# Machine-learning estimates for materials that may not exist

Q: What does ML-r2SCAN+rVV10 with HSE06 band edges give for PtSi(011) deposited on HgCdO2(100) (remark: this method failed a lab check)?
A: The n-type SBH is 0.1 eV.

Q: What does ML-r2SCAN+rVV10 with HSE06 band edges give for YGe(010) deposited on monoclinic Al2O3(100) (remark: this method failed a lab check)?
A: The n-type SBH is 1.0 eV.

Task: estimate the ML-r2SCAN+rVV10 with HSE06 band edges result for Ti2AlN(0001) deposited on TlInSe2(110) (remark: this method failed a lab check).
Answer: n-type SBH 0.0 eV

Q: What does ML-r2SCAN+rVV10 with HSE06 band edges give for YB2(10-10) deposited on cubic CdSe(110) (remark: this method failed a lab check)?
A: The n-type SBH is -0.2 eV.